Neural-network predictions for materials that may not exist (not first-principles results).

Calculations on Mg3ZrO5 (Cmcm) with ML-r2SCAN+rVV10, averaged at 300 K yield a mean hole mass of 1.82 mₑ.

Calculations on amorphous silicon-boron-nitrogen-hydrogen (9 at.% Si, 34 at.% B, 36 at.% N and 21 at.% H, ρ = 1.893 g/cm³) with ML-r2SCAN+rVV10 (remark: a learned potential made the glass) yield a Young's modulus of 98 GPa.

With ML-r2SCAN+D3, we obtain for amorphous Ge0.36Sb0.05Te0.59 (remark: a learned potential made the glass) a formation energy of 0.04 eV/atom.

With ML-HSEsol, we obtain for ThTlBO4 (I-4) an estimated band gap of 3.83 eV.

With ML-r2SCAN+rVV10 with HSE06 band edges, we obtain for chalcopyrite AgInTe2(001) with a triclinic HfZrO4(101) [baddeleyite (-101)] overlayer a valence offset (film less substrate) of -2.81 eV.

Calculations on a neutral Zr vacancy in Zr9SiGe2O24 (P-3m1) (Zr-rich) with ML-r²SCAN yield a defect formation energy of 15.09 eV.

Calculations on Li2Pt8Cu5 (P2/m) with ML-r²SCAN yield a shear modulus of 72 GPa.

With ML-HSE06, we obtain for GdMnAsO6 (P312) an estimated band gap of 4.36 eV.

With ML-r²SCAN, we obtain for Sc2CuSn4 (R-3m) a shear modulus of 32.7 GPa.

With an ML model of a dielectric-dependent hybrid+SOC, we obtain for the PbHfO3–Sr0.5Ba0.5HfO3 heterointerface, pseudomorphic on NdScO3(001) (remark: this method failed a lab check) a hole barrier from the first layer into the second of 1.27 eV.

Calculations on Ac2ONF (P3m1) with ML-GGA-PBEsol yield an estimated band gap of 1.72 eV.

With ML-r²SCAN, we obtain for amorphous Se33Sn24In23Ga20 oxide (remark: a learned potential made the glass) a static dielectric constant of 12.0.

With ML-r²SCAN, we obtain for LuY2BiO7 (R3) a static permittivity of 16.2.

With ML-RPBE, we obtain for the (001) surface plane of Ca3AuN (Pnma) an adsorption energy of H by RPBE of -0.62 eV.

Calculations on an As self-interstitial in zircon-type dysprosium orthoarsenate with ML-DD-RSH-CAM (remark: further charges may be stable; 4f levels left out) yield a transition level above valence band (+1/0) of 5.60 eV.

With ML-RPBE, we obtain for the (13-2) surface of RhV2Te6 (P-1) an adsorption energy of CO by RPBE of -0.56 eV.

With ML-r2SCAN+U, we obtain for Ba2Ra2ClF7 (P21/c) (remark: without LO-TO splitting) a top optical phonon of 340 cm⁻¹.

Calculations on Cs3La2BiTe6 (C2/m) with ML-r2SCAN+rVV10 yield an energy of formation of -1.43 eV per atom.

Calculations on NbFeNiAs (P21) with ML-r2SCAN+rVV10 yield an estimated band gap of 0.00 eV.

Calculations on Zr solute in Pt at 450 K with ML-r²SCAN yield a free energy of segregation to grain boundaries of -0.23 eV.

Calculations on the (100) surface plane of B5CN4 (I-4) with ML-r²SCAN yield a surface energy of 2.83 J/m².

Calculations on Sc2FePt (P4/mmm) with ML-r²SCAN yield a plasma frequency of 4.77 eV.

With ML-RPBE, we obtain for the (20-1) surface plane of InV(PO4)2 (C2/m) an adsorption energy of H by RPBE of -0.17 eV.

With ML-r²SCAN, we obtain for Gd2VO4(SbO4) (I41/amd) a mean electron mass of 1.56 electron masses.

Calculations on an interstitial Be atom in InP (indium(III) phosphide) (C2/m) with an ML model of the study of a defect (r2SCAN+rVV10, against HSE06's band edges) (remark: further charges may be stable) yield a defect's formation energy in mid-gap, under the growth that favours it of 1.42 eV.

With ML-r²SCAN, we obtain for Ac2ZnCrO6 (P21/c) an estimated band gap of 0.39 eV.

With ML-r2SCAN+rVV10, we obtain for monolayer PbI2 on NbC(100) a unrelaxed work of separation of 0.35 J/m².

With ML-r2SCAN+rVV10, we obtain for C10H8Dy2N4O14Se (C2/c) a hole mass of 8.6 m_e.

Calculations on a film of a-Sm0.8P0.2O1.5 on 4H-SiC with ML-r2SCAN with hybrid band edges (remark: a learned potential made the glass; this method failed a lab check; 4f levels left out) yield an electron barrier of 0.69 eV.

Calculations on the BeTe(001)–MoIr interface with ML-r²SCAN yield an interface energy of 1.61 J/m².

With ML-r²SCAN, we obtain for CdAlSnAs3 (P31) an energy of formation of -0.32 eV per atom.

With ML-r2SCAN+rVV10 with HSE06 band edges, we obtain for the ZrSiS/ZrS3 monolayer junction (remark: this method failed a lab check) an electron barrier of 0.24 eV.